Surrogate-model predictions

## Fm-3m Pb(100) on P42/nmc HfO2(001)
estimated r²SCAN+rVV10 results
remark: this method failed a lab check: work of separation
work of separation: 0.48 J/m²

## MAX-phase Ti2AlN(10-10) on a delafossite PtCoO2(01-12) substrate
estimated r²SCAN+rVV10 results
work of separation: 2.11 J/m²

## CrB-type NiB(010) on a rhombohedral B13C2(0001) substrate
estimated r²SCAN+rVV10 results
work of separation: 2.75 J/m²

## pyrite-type PdAs2(100) on a hexagonal V2AlC(0001) substrate
estimated r²SCAN+rVV10 results
work of separation: 3.58 J/m²

## CrB-type NiB(010) on an orthorhombic Ca2Ge(001) substrate
estimated r²SCAN+rVV10 results
remark: this method failed a lab check: work of separation
work of separation: 1.77 J/m²

## Ag(111) on Ga2O3(0001) (corundum structure)
estimated r²SCAN+rVV10 results
remark: this method failed a lab check: a work of adhesion's change between two substrates
work of separation: 1 J/m²

## tetragonal TiAl(001) on a chalcopyrite AgAlTe2(103) substrate
estimated r²SCAN+rVV10 results
remark: this method failed a lab check: work of separation
work of separation: 2.74 J/m²

## C40 NbGe2(10-10) on an orthorhombic Ni3B(010) substrate
estimated r²SCAN+rVV10 results
work of separation: 4.03 J/m²

## A15 Nb3Te(110) on a cubic PdCu3(110) substrate
estimated r²SCAN+rVV10 results
work of separation: 4.48 J/m²

## P-6m2 WN(10-10) on R-3m Sb(0001)
estimated r²SCAN+rVV10 results
work of separation: 0.47 J/m²

## cubic V3Si(110) on a cubic La(100) substrate
estimated r²SCAN+rVV10 results
work of separation: 2.96 J/m²

## C40 NbGe2(0001) on a L12 NbIr3(111) substrate
estimated r²SCAN+rVV10 results
work of separation: 4.56 J/m²

## P4/nmm ZrSiSe(001) on Fm-3m ScB12(100)
estimated r²SCAN+rVV10 results
work of separation: 0.88 J/m²

## tetragonal TiAl3(001) on a hexagonal Mg(10-11) substrate
estimated r²SCAN+rVV10 results
work of separation: 2.09 J/m²

## cubic MgSe2(100) on a rock-salt KH(100) substrate
estimated r²SCAN+rVV10 results
work of separation: 0.35 J/m²

## P63/mmc Co(10-11) on P2/c MgWO4(010)
estimated r²SCAN+rVV10 results
remark: this method failed a lab check: work of separation
work of separation: 0.82 J/m²